Q: What does ML-r²SCAN give for the (01-1) surface of CrTiO4(SO4) (space group P1)?
A: The ionisation energy is 8.68 eV.

Q: What does ML-r²SCAN with HSE06 band edges give for a substitutional La impurity at the Y site (La$_{\mathrm{Y}}$) in yttrium fluoride (space group P6$_{3}$/m) (remark: further charges may be stable)?
A: The (0/1−) CTL above the VBM is 9.23 eV.

Task: estimate the ML-HSE06 result for K$_{2}$ZnHfSeS$_{3}$ (space group Cm).
Answer: predicted bandgap 1.89 eV

Task: estimate the ML-r²SCAN with HSE06 band edges result for a substitutional Ni impurity at the O site (Ni$_{\mathrm{O}}$) in calcium zirconium oxide (Ca$_{2}$ZrO$_{4}$) (space group Pbam) (optimal growth conditions for forming the defect) (remark: further charges may be stable).
Answer: defect formation enthalpy with the Fermi energy at midgap 2.85 eV

Q: What does ML-r²SCAN+rVV10 give for the Au(111)/Sc-terminated ScB$_{2}$(0001) interface (remark: this method failed a lab check)?
A: The ideal work of separation (W$_{sep}$) is 3.91 J m⁻².

Task: estimate the ML-r²SCAN+rVV10 with HSE06 band edges result for the Mg(0001)/PbWO$_{4}$(101) interface.
Answer: n-type Schottky barrier 1.07 eV

Q: What does ML-r²SCAN+rVV10 give for Fd-3m ScNi2(100) on Fm-3m NaBr(100), fit 2 (remark: this method failed a lab check)?
A: The separation work is 0.62 J m⁻².

Q: What does ML-r²SCAN give for lanthanum palladium nickel boride (La$_{2}$Pd$_{3}$NiB$_{4}$) (space group P-4m2)?
A: The intraband plasma frequency is 3.99 eV.